| Compound | Symmetry | System | Method | Result |
|---|---|---|---|---|
| SiP3 | Pmm2 | - | ML-r²SCAN+rVV10 | mass density 2.62 g/cm3 |
| MoBiO3 (molybdenum bismuth oxide) | P63cm | - | ML-r²SCAN+U and HSE06 | maximum thickness-shear electromechanical coupling coefficient k² 14.7 % |
| Am3SbO7 | Cmcm | - | ML-r²SCAN shifted to the HSE06 gap | n_c(589 nm) 2.29 |
| Si5P3H | R3m | - | ML-r2SCAN | mass density 2.12 g/cm3 |
| LaAcCr2O8 (lanthanum actinium chromium oxide) | I-4m2 | - | ML-r²SCAN+U | S-wave velocity V_S 2.44 km/s |
| SrLaSc4AgTe2Se7 | P1 | - | ML-r²SCAN+rVV10 shifted to the HSE06 gap | index of refraction n for 589 nm light 3.38 |
| SrLa4Se7 (strontium lanthanum selenide) | Pc | at 300 K | ML-r²SCAN+rVV10 | lattice thermal conductivity at a crystallite size of 100 nm 0.99 W m-1 K-1 |
| Sr4AgAuO6 | Cmcm | - | ML-r2SCAN | largest phonon DOS gap 34 1/cm |